Estimates, from a fitted model

# ML-estimated high-frequency dielectric constant; ML-estimated band gap [electronvolts]; ML-estimated formation enthalpy [eV atom⁻¹]; ML-estimated Young's modulus [GPa]; ML-estimated melting point [kelvins]
LiVGeO5 (Pnma, #62): 3.9, 2.9, -2.25, 122, 1159
SnV0.7Ta1.3S6: 13, 0.76, -0.88, 61, 1236
indium(III) chloride: 3.2, 5.1, -1.40, 20.0, 681
Ce2Cl6O19: 2.9, 4.4, -0.73, 29.9, 465
P2F6: 1.9, 7.7, -2.43, 9.2, 184
tantalum tetraiodide: 6.7, 1.1, -0.53, 23.9, 795
Rb5In3Te7: 4.9, 2.1, -0.90, 19.8, 952
chlorine pentafluoride: 2.3, 5.0, -0.71, 13.1, 163
Al0.013B0.23In0.117NSc0.64 (P63mc, #186): 6.6, 2.5, -1.53, 224, 1957
K2EuI4: 3.1, 3.0, -1.77, 17.7, 878
Y2OsO5 (I4/m, #87): 6.2, 0.55, -2.91, 187, 2118
Pb1.83Mg0.19Ta1.81O6.39 (Fd-3m, #227): 5.6, 3.5, -2.44, 150, 1586
AgC3: 5.2, 2.8, 0.59, 83, 1096
Bi0.2Sc0.8VO4: 4.7, 2.8, -2.82, 108, 1633
C6Br6: 3.6, 3.6, 0.10, 16.2, 574
RbTmZnS3 (Cmcm, #63): 4.6, 3.3, -1.76, 54, 1513
Ta2Se3O14: 3.6, 4.1, -1.56, 75, 1023
zinc indate: 3.9, 3.1, -1.89, 168, 2098
europium orthotantalate: 4.4, 4.4, -3.44, 195, 2200
Cd3Sb2S6: 8, 2.0, -0.51, 41.1, 968
tellurium disulfide: 9, 1.8, 0.00, 30.1, 567
PRuO4: 5.0, 1.5, -1.83, 151, 1279
Al0.59In0.41N: 4.9, 3.2, -0.97, 236, 2113
Zn0.04Cd0.96As2: 11, 1.0, -0.09, 55, 895
Ag1.99Te0.99S0.01: 14, 0.06, -0.12, 40.3, 1167
cesium metaphosphate: 2.3, 7.3, -2.58, 29.8, 981
GeAs2S6: 6.1, 2.5, -0.23, 26.6, 685
Mn7LaS12: 9, 1.1, -1.03, 78, 1344
La3Sb5O12: 4.4, 3.3, -2.39, 76, 1376
Er2CuO4: 5.7, 1.7, -3.05, 182, 2022
aluminum monosulfide: 5.9, 2.6, -1.22, 53, 1374
AgNbGeO5: 4.4, 3.3, -2.00, 101, 1322